Calculated results with some random noise added

gallium antimonide (GaSb), C diffusing interstitially, q=0
functional: approximate DFT (r2SCAN)
3D migration energy barrier E_m: 0.75 eV

germanium (Ge), N-vacancy complex
functional: approximate hybrid DFT (HSE06)
E_bind (N_{Ge}⁺ + V_{Ge}⁻ → (N_{Ge}–V_{Ge})⁰, isolated defects minus complex): 1.51 eV

4H-silicon carbide (space group P63mc, No. 186), native C interstitial next to a C-on-Si antisite
functional: approximate hybrid DFT (HSE06)
E_bind (n-type limit, E_F = E_c, isolated defects minus complex): 3.18 eV

α-alumina (space group R-3c, No. 167), Cu interstitial defect next to a N atom occupying an O lattice site
functional: approximate hybrid DFT (HSE06)
remark: N_O–Cu_i(+5) may not be converged
E_bind (N_{O}³⁺ + Cu_{i}²⁺ → (N_{O}–Cu_{i})⁵⁺, isolated defects minus complex): -1.8 eV